crystal; space group; case; functional; result
monoclinic B2MgO5Sr; Cm; -; ML-r2SCAN shifted to the HSE06 gap; photon energy hν at the 10 per micron onset of direct absorption 8.1 eV
Sr2Ge2AsP3; C2; (10-1) surface, from the bulk band edges; ML-HSE06; conduction band minimum below the vacuum level 2.8 eV
cubic TaN (100)/cubic BP (110) interface; -; -; ML-r2SCAN+rVV10; interfacial dipole energy -2.5 eV
rhombohedral Al2CrGaLa6; R-3m; -; ML-r²SCAN; largest spin magnetic moment in an atom-centered sphere 3.6 μB
Li4ON2; Immm; -; ML-r²SCAN; phonon contribution to the Helmholtz free energy (T = 1000 K) -150 meV per atom
cubic Ga8Ge2S5Se7; F-43m; -; ML-HSE06; estimated lowest direct bandgap 1.7 eV
orthorhombic IrRuZn6; Pmm2; -; ML-r²SCAN; C12 103 GPa
monoclinic Ba2BiO6Sb; -; -; ML-r2SCAN+U; estimated lowest direct bandgap 3.3 eV
orthorhombic FLaO4Sc2; Pbca; -; ML-r²SCAN; normal-incidence reflectivity from ε∞ 0.11
orthorhombic Mo4O13Rb2; Fdd2; -; ML-r2SCAN+U+rVV10; magnetic energy difference ΔE = E_other − EFM (lowest-energy other order) -2 meV per magnetic atom
rhombohedral AsAu2La11PtS5; R-3m; -; ML-r2SCAN+rVV10; DFT+SOC formation energy -1.7 eV/atom
tetragonal Co3CuP4Y2; P-42m; -; ML-r²SCAN; mean ε2 over 800–2500 nm (interband only, no Drude term) 26